Estimated by a model fitted to DFT

surrogate HSE06 predicts that interstitial lithium complexed with interstitial lithium in monoclinic HfO₂ in P2₁/c, #14 has a pair binding energy ((Liᵢ–Liᵢ)⁰ from Liᵢ⁻ + Liᵢ⁺, positive if bound) of 0.75 eV.